# Neural-network predictions for possibly hypothetical materials (not calculations)

Crystal	Theory	Remark	n-type Schottky barrier height [eV]
V2C(010) contact on PbSe(111)	ML-r2SCAN+rVV10 with HSE06 band edges	this method failed a lab check	-0.48
Ta2C(01-11) contact on BeS(111)B	ML-r2SCAN+rVV10 with HSE06 band edges	this method failed a lab check	1.56
Ta2C(10-10) contact on RbHgF3(100)	ML-r2SCAN+rVV10 with HSE06 band edges	this method failed a lab check	-0.28
Nb3Te(111) contact on PrNbO4(010)	ML-r2SCAN+rVV10 with HSE06 band edges	this method failed a lab check; 4f levels left out	0.71